Every entry in this file is a machine-learned estimate of what the listed functional would return, not a calculated or measured result. Some random noise has been added.

If estimated r2SCAN+rVV10 is used for MoB(110) (α-MoB structure) covered first with 7.2 atoms/nm² of O and then with NiAl(110) (remark: this method has passed no lab check, and failed one on pairs that react), the resulting relaxed interfacial work of separation is 1.79 J/m².
Estimated r2SCAN relaxed work of separation (cost per unit area of detaching the film, with the impurity on the more favourable face) for Cu(111) on Ga2O3(100) (β-gallia structure) with P impurities at 1.9e14 cm⁻² where the two meet (remark: not checked against measurements): 0.1 J/m².
The work of separation after relaxation for Ni(001) on PdCoO2(01-12) (delafossite structure) with C at 8.7 atoms per nm² between them (remark: this method has passed no lab check, and failed one on pairs that react), according to estimated r2SCAN+rVV10, is 1.6 J/m2.
For the work of separation for Cr(110) bonded to N-ended ε-TaN-type TaN(11-21) with B at 0.17 monolayer coverage in between (remark: not checked against measurements), the estimated r2SCAN value is 3.92 J/m².
Entry for the Co(0001)/delafossite-type PdCoO2(01-12) interface after the addition of C at an areal density of 4.4 nm^-2 (remark: this method has passed no lab check, and failed one on pairs that react): estimated r2SCAN+rVV10 relaxed work of adhesion = 2.30 J/m2.
Density functional theory with estimated r2SCAN+rVV10 puts the relaxed work of separation for an overlayer of NiAl(110) on TiO2-ended cubic perovskite-type SrTiO3(001) with 11.0 atoms of S per square nanometre at the buried interface (remark: this method failed a lab check: a work of adhesion's change between two substrates) at 0.4 J/m².
In the case of the interface between Ti(0001) and FeB-type TiB(210) containing N at a dose of 5.1e14 cm^-2 (remark: not checked against measurements), the relaxed separation work from estimated r2SCAN is about 3.9 J/m².
Turning to Bi(0001) in contact with La2O3(0001) (A-type sesquioxide structure) across an interface containing 10.0 atoms of H per square nanometre (remark: not checked against measurements), the estimated r2SCAN relaxed work of separation amounts to about 0.2 J/m².
At the estimated r2SCAN level, the relaxed adhesion energy (work per area to split the interface, minimized over which surface keeps the impurity) for Tl(0001) in contact with FeSi-type CoSi(001) across an interface containing 0.44 ML of B (remark: not checked against measurements) is 1.15 J/m².
The short answer is that the estimated r2SCAN+rVV10 relaxed film-substrate work of separation for TiN(001) on tetragonal zirconia-type HfO2(101) with an amount of H equivalent to 0.20 ML between them (remark: this method failed a lab check: a work of adhesion's change between two substrates) is about 1.4 J/m².
Checked the estimated r2SCAN+rVV10 relaxed separation work for Ta(110) deposited over C at a coverage of 0.20 ML on corundum-type Al2O3(11-20) (remark: this method failed a lab check: a work of adhesion's change between two substrates) and got 2.45 J/m².
For a layer of TiN(001) on a substrate of ζ-Fe2N-type V2C(110) with S impurities at 6.4e14 cm⁻² sandwiched between them (remark: this method has passed no lab check, and failed one on pairs that react), we find the estimated r2SCAN+rVV10 work of separation after relaxation to be 1.0 J/m2.
We consider Ir(111) bonded to K2NiF4-type Sr2TiO4(001) with 0.62 ML of Al in between (remark: not checked against measurements), for which the estimated r2SCAN separation energy per unit area (after relaxation, impurity kept on the side that minimizes the energy) is about 1.25 J/m2.
If estimated r2SCAN is used for the Ga(010)/ZrO2(110) (polar orthorhombic hafnia structure) boundary decorated with 3/4 ML of O (remark: not checked against measurements), the resulting relaxed film-substrate work of separation is 1.85 J/m².
For the work of separation (relaxed separated slabs minus the joined interface, per unit area, with the impurity on its preferred side) for the Ce(001)/C40-type TaSi2(10-11) boundary decorated with Zr at an areal density of 5.4 nm^-2 (remark: not checked against measurements), the estimated r2SCAN value is 2.0 J/m².
Applied to the Ag(111)/TaN(001) (rock salt structure) boundary decorated with C at 13.2 atoms per nm² (remark: not checked against measurements), estimated r2SCAN gives the work of separation (relaxed, with the impurity staying on whichever surface gives the lower energy) as 1.01 J/m².
With exchange and correlation described by estimated r2SCAN+rVV10, the work of separation (relaxed separated slabs minus the joined interface, per unit area, with the impurity on its preferred side) for the Nb(110)/Ti2N(111) (anti-rutile structure) interface after the addition of 7.8 atoms/nm² of Zr (remark: this method has passed no lab check, and failed one on pairs that react) is about 2.6 J/m2.
As for Bi(0001) on ThO2(111) (fluorite structure) with N at an areal density of 5.8 nm^-2 where the two meet (remark: not checked against measurements), the work of separation after relaxation with estimated r2SCAN comes out at 0.0 J/m2.
